Learned estimates of DFT results for real and hypothetical materials (not first-principles results)

compound  symmetry  system  functional  remark  result
Ba₂GdNpO₆  Fm3̄m  -  ML-DFT (r2SCAN)  -  high-frequency dielectric constant 4.44
Pt₃ZnAl₂  P4/mmm  diffusion of interstitial Pt, path: the easiest  ML-r2SCAN on a learned potential's paths  -  diffusion barrier 0.43 eV
LiAl₃Si₆  Pmma  -  ML-DFT (r2SCAN)  -  estimated bandgap energy 0.00 eV
Sr(H₂AsO₄)₂  P1  -  ML-r2SCAN+rVV10  -  electron effective mass m* 0.54 m_e
MoIr3 on Ge(110)  -  -  ML-r2SCAN with HSE06 band edges  this method failed a lab check  Φ_Bn 0.50 eV
BaPt on a zirconia substrate  -  -  ML-DFT (r2SCAN)  a learned potential made the glass; this method failed a lab check  effective work function (EWF) 3.57 eV
Ba₆PtSe₅  C2/m  -  ML-hybrid DFT (HSE06)  -  high-frequency dielectric constant 5.25
Rb₂V₄O₁₁  C2/m  missing Rb atom (Va_Rb)  ML-r2SCAN with HSE06 band edges  further charges may be stable  acceptor ionization energy (0/1−) 1.01 eV